Within ML-r2SCAN+U, Cu<sub>26</sub>Hg<sub>24</sub>P<sub>6</sub>Pd<sub>3</sub>PtO<sub>14</sub> (space group R3, rhombohedral) is found to have a spin polarization P of the electric current of 2 %.

intermetallic BaFeNi<sub>4</sub> (space group Cmmm, orthorhombic) was studied in ML-DFT-r2SCAN, where its spin polarization P of the electric current equals 41 %.

Within ML-DFT-r2SCAN, intermetallic Sc<sub>4</sub>YNi (space group C2/m, monoclinic) is found to have a spin polarization P of the electric current of 5 %.

intermetallic Sr<sub>4</sub>RuIn<sub>3</sub> (space group P4/mmm, tetragonal) was studied in ML-DFT-r2SCAN, where its spin polarization P of the electric current equals 8 %.

intermetallic YCrRu (space group Amm2, orthorhombic) was studied in ML-DFT-r2SCAN, where its spin polarization P of the electric current equals -4 %.

Within ML-DFT-r2SCAN, intermetallic PdRh<sub>9</sub>Ir<sub>2</sub> (space group P4/mmm, tetragonal) is found to have a spin polarization P of the electric current of -6 %.

Within ML-DFT-r2SCAN, intermetallic Ba<sub>5</sub>Ca<sub>5</sub>Ni<sub>2</sub>Pt<sub>2</sub> (space group Pmc2<sub>1</sub>, orthorhombic) is found to have a spin polarization P of the electric current of -3 %.

Fe<sub>3</sub>Ge(PO<sub>4</sub>)<sub>6</sub> (space group R3, rhombohedral) was studied in ML-r2SCAN+U, where its spin polarization P of the electric current equals -100 %.